an ML model of a dielectric-dependent hybrid + SOC gives β-Al0.5Ga1.5O3/β-Al1.25In0.25Ga0.5O3 on β-Al1.5In0.25Ga0.25O3(010) (remark: this method failed a lab check) an electron barrier from the first layer into the second of 0.23 eV.
an ML model of a dielectric-dependent hybrid + SOC gives the β-Al0.75In0.25GaO3/β-(Al0.375Ga0.625)2O3 interface, strained to β-Al1.5In0.5O3 (−201) (remark: this method failed a lab check) an electron barrier from the first layer into the second of 0.03 eV.